Q: What does ML-r2SCAN+rVV10 give for monolayer GaTe on graphite?
A: The W$_{ad}$ (unrelaxed) is 0.3 J/m2.

Q: What does ML-DFT (r2SCAN) give for PdLa$_4$C in C2/c?
A: The ΔE$_f$ is -0.3 eV per atom.

Q: What does an ML model of the study of adsorption in HSE06+D4 (starting from r2SCAN's structures) give for a (100)-oriented kesterite-type SnHgCu$_2$S$_4$ surface?
A: The S adsorption energy (HSE06+D4) is -0.2 eV.

Q: What does ML-DFT (r2SCAN) give for amorphous Zr73La27 (remark: a learned potential made the glass)?
A: The mass per unit volume is 6.4 g cm⁻³.

Task: estimate the ML-r2SCAN with HSE06 band edges result for the Si (001)/Ti$_2$Ga interface, with Al segregation (remark: this method failed a lab check).
Answer: n-SBH 0.3 eV

Q: What does ML-DFT (r2SCAN) give for Mg$_{11}$Y$_2$Si in P4/nmm?
A: The plasma frequency is 3.7 eV.

Q: What does ML-DFT (r2SCAN) give for Sc8TiBi2N4 in Fmmm?
A: The resistivity ρ at 300 K is 53 uOhm cm.

Task: estimate the ML-HSE06 + spin-orbit coupling result for the In$_{0.4375}$Ga$_{0.5625}$As$_{0.5625}$P$_{0.4375}$/Al$_{0.875}$Ga$_{0.125}$As$_{0.625}$Sb$_{0.375}$ interface grown on GaAs(001) (remark: this method failed a lab check).
Answer: barrier height for holes going from the first layer to the second layer -0.3 eV

Q: What does ML-HSE06 + spin-orbit coupling give for AlAs0.625Sb0.375/Al0.125Ga0.875As0.125Sb0.875 on GaSb(001) (remark: this method failed a lab check)?
A: The barrier height for electrons going from the first layer to the second layer is -0.1 eV.

Task: estimate the ML-DFT (r2SCAN) result for Ti$_2$Hf$_5$N$_8$ in C2/m.
Answer: plasma frequency 4.7 eV

Q: What does ML-DFT (r2SCAN) give for hydrogen in rhodium at 550 K?
A: The ΔG$_{seg}$ (bulk → GB) is -0.4 eV.

Task: estimate the ML-hybrid DFT (HSE06) result for YZnAgF$_6$ in P$\bar{3}$1c.
Answer: ion-clamped dielectric constant 2.2

Q: What does ML-r2SCAN+U give for NbMnBiO$_5$ in P$\bar{1}$?
A: The ΔE$_f$ is -2.2 eV per atom.

Q: What does ML-DFT (r2SCAN) give for OsO2 on Cd2SeTe(001)?
A: The interfacial energy γ is -0.1 J/m2.

Q: What does ML-DFT (r2SCAN) give for Ca$_2$F$_3$Cl in P$\bar{3}$m1?
A: The shear modulus of elasticity is 27 GPa.

Task: estimate the ML-r2SCAN+rVV10 result for Sr$_3$Ge$_2$O$_7$ in P2$_1$/m.
Answer: ΔE$_f$ -2.7 eV per atom